Surrogate-model predictions

formula  system  theory  remark  result
4H-SiC  interstitial hydrogen beside a germanium atom occupying a silicon site  ML-estimated HSE06  shallow levels aren't counted  thermodynamic +1/-1 level above the valence band 1.85 eV
crystalline InGaZnO4, with Ga and Zn ordered in rows  substitutional Ti on the Ga site directly beside Mg occupying one Zn site  estimated HSE06  -  energy gain upon Mg_Zn(0) + Ti_Ga(+1) → Mg_Zn–Ti_Ga(+1) 0.05 eV
h-BN  Al on B's site next to S on N's site  estimated HSE06  -  binding energy (Fermi level at the conduction band's bottom) 2.13 eV
zinc-blende ZnTe  interstitial Hf, q = +2  ML-estimated HSE06  -  migration enthalpy 1.59 eV